{"formula": "(110) MoPt surface", "sg": "P2_13", "xc": "ML-r2SCAN meta-GGA", "surface energy γ [J/m^2]": 2.63}
{"formula": "Fm-3m Ag(100) on C2/m In2Ge2O7(010)", "xc": "ML-r²SCAN+rVV10 with HSE06 band edges", "remark": "this method failed a lab check", "n-type SBH [eV]": 0.75}